Machine-learning estimates for materials that may not exist (not calculations):

When Au(111) on top of AlF3(11−20) is calculated with ML-r2SCAN+rVV10 with HSE06 band edges, the n-SBH is 2.08 eV.
When non-crystalline P-doped SnO2 (11 cation % P) is calculated with ML-r2SCAN+rVV10 (remark: a learned potential made the glass), the tensile modulus is 112 GPa.
When Ra4MoO5 in P4/nmm is calculated with ML-r2SCAN+U, the compression modulus is 76 GPa.
We ran ML-HSE06 on C replacing N in trigermanium tetranitride (Ge3N4) in Fd-3m (remark: further charges may be stable) and found that its transition level ε(-1/0) measured from the VBM is 1.21 eV.
We ran ML-r²SCAN on Ba4Ga7Ag12Rh in P6/mmm and found that its plasma frequency ω_p is 3.55 eV.
We ran ML-r2SCAN+U on Li2Co3NbO8 in P2/c and found that its effective mass (holes) is 5.9 mₑ.
When Hf5Ti2N8 in Cmmm is calculated with ML-r²SCAN, the E_f is -1.87 eV per atom.
We ran ML-r²SCAN on a Zn2Be3Si5N10(101) slab in I212121 and found that its ionization potential (IP) is 5.34 eV.
When P63/mmc Ru(0001) on F-43m ZnSe(111)A is calculated with ML-r2SCAN+rVV10 with HSE06 band edges (remark: this method failed a lab check), the n-SBH is 1.11 eV.
We ran ML-r²SCAN on SmAlO4 in P21/c and found that its effective mass (holes) is 2.56 mₑ.
We ran ML-rev-vdW-DF2 on NaCaI3 in Fddd and found that its estimated energy gap is 3.75 eV.
When Bi8IBr3Cl8O8 in Pm is calculated with ML-r2SCAN+rVV10, averaged at 300 K, the average hole effective mass is 2.62 mₑ.